Surrogate-model predictions

Task: estimate the estimated r2SCAN+rVV10 result for the Ag(110)/CsHgF3(110) interface (remark: this method failed a lab check: work of separation).
Answer: work of separation 1.06 J/m²

Task: estimate the estimated r2SCAN+rVV10 result for the HfB2(11-20)/CaGeN2(001) interface (remark: this method failed a lab check: work of separation).
Answer: work of separation 3.48 J/m²

Task: estimate the estimated r2SCAN+rVV10 result for the fcc Co(110)/YCu5(0001) interface.
Answer: work of separation 3.69 J/m²

Task: estimate the estimated r2SCAN+rVV10 result for the SmRh(100)/Nd2O3(0001) interface (remark: this method failed a lab check: work of separation).
Answer: work of separation 1.69 J/m²

Q: What does estimated r2SCAN+rVV10 give for the hexagonal NbN(10-10)/TaO2(110) interface?
A: The work of separation is 0.77 J/m².

Task: estimate the estimated r2SCAN+rVV10 result for the Pt2Si(100)/Sn(100) interface.
Answer: work of separation 1.88 J/m²

Task: estimate the estimated r2SCAN+rVV10 result for the Ir(110)/Cu3TaS4(110) interface (remark: this method failed a lab check: work of separation).
Answer: work of separation 2.31 J/m²

Task: estimate the estimated r2SCAN+rVV10 result for the Ni(111)/HgIn(11-20) interface.
Answer: work of separation 2.47 J/m²

Q: What does estimated r2SCAN+rVV10 give for the NbIr(100)/FeSi2(010) interface (remark: this method failed a lab check: work of separation)?
A: The work of separation is 3.74 J/m².

Task: estimate the estimated r2SCAN+rVV10 result for the Co2Si(100)/KNdS2(0001) interface (remark: this method failed a lab check: work of separation).
Answer: work of separation 0.61 J/m²

Q: What does estimated r2SCAN+rVV10 give for the Ti3B4(001)/CaNb2O4(010) interface (remark: this method failed a lab check: work of separation)?
A: The work of separation is 0.73 J/m².

Task: estimate the estimated r2SCAN+rVV10 result for P4/mmm MnAl(001) on Pm-3m BaNbO3(100).
Answer: work of separation 3.05 J/m²

Task: estimate the estimated r2SCAN+rVV10 result for the Zn(10-10)/AlSb(110) interface (remark: this method failed a lab check: work of separation).
Answer: work of separation 0.79 J/m²

Task: estimate the estimated r2SCAN+rVV10 result for a Be(0001)/C54-structured TiSi2(111) stack (remark: this method has passed no lab check, and failed one on pairs that react).
Answer: work of separation 1.94 J/m²

Task: estimate the estimated r2SCAN+rVV10 result for the MgPd(110)/AgI(110) interface (remark: this method failed a lab check: work of separation).
Answer: work of separation 1 J/m²

Task: estimate the estimated r2SCAN+rVV10 result for the Ta5B6(010)/CdTe(111)B interface (remark: this method failed a lab check: work of separation).
Answer: work of separation 0.99 J/m²

Task: estimate the estimated r2SCAN+rVV10 result for Pm-3m HfIr3(111) on I4/mcm CuAl2(110).
Answer: work of separation 4.79 J/m²

Task: estimate the estimated r2SCAN+rVV10 result for the FeNi3(100)/Ba3SnO(100) interface.
Answer: work of separation 2.11 J/m²

Task: estimate the estimated r2SCAN+rVV10 result for the TmAu(110)/CuAl2(110) interface.
Answer: work of separation 2.37 J/m²

Q: What does estimated r2SCAN+rVV10 give for R-3m Bi(01-12) on P6/mmm YCu5(11-21)?
A: The work of separation is 2 J/m².

Task: estimate the estimated r2SCAN+rVV10 result for the TiSe2(0001)/MgSiAs2(100) interface (remark: this method failed a lab check: work of separation).
Answer: work of separation 0.45 J/m²

Q: What does estimated r2SCAN+rVV10 give for the Ti4O5(100)/NbC(100) interface?
A: The work of separation is 1.96 J/m².

Q: What does estimated r2SCAN+rVV10 give for the Ni2B(211)/Sr3SiO(010) interface (remark: this method failed a lab check: work of separation)?
A: The work of separation is 1.78 J/m².

Task: estimate the estimated r2SCAN+rVV10 result for a Mo(110)/MoN(10−10) stack (remark: this method has passed no lab check, and failed one on pairs that react).
Answer: work of separation 4 J/m²

Q: What does estimated r2SCAN+rVV10 give for the bcc W(111)/NiB(110) interface?
A: The work of separation is 5.05 J/m².

Task: estimate the estimated r2SCAN+rVV10 result for I4/mcm Zr2Ni(101) on P6/mmm NbB2(0001).
Answer: work of separation 5.75 J/m²

Q: What does estimated r2SCAN+rVV10 give for the TmNiSb(110)/CrSi2(10-10) interface?
A: The work of separation is 3.11 J/m².

Q: What does estimated r2SCAN+rVV10 give for the VN(100)/YbSi2(10-11) interface?
A: The work of separation is 1.34 J/m².

Q: What does estimated r2SCAN+rVV10 give for a Sc(0001)/Ni2B(101) stack (remark: this method has passed no lab check, and failed one on pairs that react)?
A: The work of separation is 4.5 J/m².

Q: What does estimated r2SCAN+rVV10 give for the Fe4N(110)/AgAuF4(100) interface (remark: this method failed a lab check: work of separation)?
A: The work of separation is 3.89 J/m².

Task: estimate the estimated r2SCAN+rVV10 result for the Pd(100)/Ti3Al(0001) interface.
Answer: work of separation 5.35 J/m²

Q: What does estimated r2SCAN+rVV10 give for I4/mcm Mo5Ge3(110) on Pnma Ni2Si(100)?
A: The work of separation is 3.98 J/m².